{"formula": "orthorhombic InGaN2(100) [wurtzite (11-20)] deposited on cubic BP(111)A, coincidence cell 2", "xc": "ML-r2SCAN+rVV10 with HSE06 band edges", "hole barrier from InGaN2 into BP [eV]": -1.13}